Surrogate-model predictions

monoclinic zirconium(IV) oxide, (Al(Zr) + Na(Zr)) complex | ML-predicted DFT-HSE06 | complex binding energy (positive means attraction) for Fermi level in the middle of the gap -0.04 eV
β-Ga2O3 in C2/m, In on Ga's site next to O on Ga's site | ML-predicted DFT-HSE06 (remark: shallow levels aren't counted) | (2-/1-) CTL below the CBM 0.29 eV
wurtzite gallium mononitride in P6_3mc, (Ag(Ga) + B(Ga)) complex | surrogate DFT-HSE06 | complex binding energy (positive means attraction) for Fermi level in the middle of the gap 0.49 eV
zinc-blende ZnTe, tellurium-vacancy-assisted migration of tellurium-site fluorine, q=+2 | ML-estimated DFT-r2SCAN | migration barrier 1.67 eV
zinc-blende boron nitride, (Sc(B) + Co(i)) complex | surrogate DFT-HSE06 (remark: shallow levels aren't counted) | (0/1+) CTL above the VBM 4.44 eV
C-type yttrium sesquioxide, (As(Y) + Be(Y)) complex | ML-estimated DFT-HSE06 | complex binding energy (positive means attraction) for (As(Y)-Be(Y))•• formed from As(Y)•• + Be(Y)× 0.97 eV
anatase titanium(IV) oxide in I4_1/amd, (H(i) + Mn(i)) complex | estimated DFT-HSE06 | complex binding energy (positive means attraction) for (H(i)-Mn(i))• formed from H(i)• + Mn(i)× 0.15 eV
α-aluminum(III) oxide, pair made of oxygen-site chlorine and vanadium in an interstitial position | ML-predicted DFT-HSE06 | complex binding energy (positive means attraction) for (Cl(O)-vanadium(i))• formed from Cl(O)• + vanadium(i)× 0.44 eV
diamond-cubic germanium, (Bi(Ge) + Ti(Ge)) complex | ML-estimated DFT-HSE06 | complex binding energy (positive means attraction) for (Bi(Ge)-Ti(Ge))• formed from Bi(Ge)• + Ti(Ge)× 0.14 eV
wurtzite AlN in P63mc, As on N's site next to Sn on Al's site | ML-predicted DFT-HSE06 | complex binding energy (positive means attraction) for (As(N)-Sn(Al))• formed from As(N)× + Sn(Al)• 0.24 eV
hafnium(IV) oxide (HfO2) in Pca2_1, (La(Hf) + Lu(Hf)) complex | estimated DFT-HSE06 | complex binding energy (positive means attraction) for (La(Hf)-Lu(Hf))× formed from La(Hf)• + Lu(Hf)′ 0.71 eV
bixbyite In2O3 in Ia-3, In on O's site next to Te on O's site | ML-DFT-HSE06 | complex binding energy (positive means attraction) for Fermi level at the conduction band minimum 0.97 eV
ordered Hf0.5Zr0.5O2 in Pc, (Na(Hf) + Sr(Hf)) complex, chemically ordered alloy | estimated DFT-HSE06 | complex binding energy (positive means attraction) for neutral pair from neutral constituents 1.08 eV
4H-carborundum, (Ag(Si) + Sb(C)) complex | ML-DFT-HSE06 | complex binding energy (positive means attraction) for neutral pair from neutral constituents 3.76 eV
c-elemental silicon, (Na(i) + Si(i)) complex | ML-predicted DFT-HSE06 | complex binding energy (positive means attraction) for (Na(i)-Si(i))••• formed from Na(i)• + Si(i)•• -0.43 eV
hexagonal lanthanum sesquioxide, (Ag(La) + Cd(La)) complex | estimated DFT-HSE06 | complex binding energy (positive means attraction) for Fermi level in the middle of the gap 0 eV